Machine-learning estimates, not calculations

compound	space group	case	theory	result
monoclinic HfO2	P21/c	Cu on Hf's site next to N on O's site	estimated HSE06	binding energy (positive if they attract) (Cu_Hf(-1) + N_O(+4) → Cu_Hf–N_O(+3)) 3.28 eV
4H-SiC	-	complex formed by Pt substituting for Si and the C vacancy (Pt_Si–V_C)	surrogate HSE06	binding energy (positive if they attract) (Fermi level at the conduction band's bottom) 2.42 eV